According to ML-r2SCAN+rVV10, BaCaTe$_2$ (space group No. 166) (at 300 K) has a lattice thermal conductivity at a crystallite size of 100 nm of 3.26 W/(m·K). According to ML-r2SCAN meta-GGA, CuGaSeS (space group No. 9) (at 300 K) has a lattice thermal conductivity at a crystallite size of 100 nm of 3.22 W/(m·K). According to ML-r2SCAN+U, Y2NiMnO6 (space group P21/c) (at 300 K) has a lattice thermal conductivity at a crystallite size of 100 nm of 4.7 W/(m·K). At the ML-r2SCAN meta-GGA level, LaMgO3 (space group P3m1) (at 300 K) shows a lattice thermal conductivity at a crystallite size of 100 nm of 2.96 W/(m·K). At the ML-r2SCAN+rVV10 level, CaBa$_4$Po$_5$ (space group No. 71) (at 300 K) shows a lattice thermal conductivity at a crystallite size of 100 nm of 1.98 W/(m·K). At the ML-r2SCAN+U level, TaTiO$_4$ (space group No. 12) (at 300 K) shows a lattice thermal conductivity at a crystallite size of 100 nm of 6.0 W/(m·K). At the ML-r2SCAN meta-GGA level, CaAg$_2$V$_4$O$_{12}$ (space group No. 125) (at 300 K) shows a lattice thermal conductivity at a crystallite size of 100 nm of 1.41 W/(m·K). According to ML-r2SCAN meta-GGA, BaLaCuS$_3$ (space group No. 62) (at 300 K) has a lattice thermal conductivity at a crystallite size of 100 nm of 1.40 W/(m·K).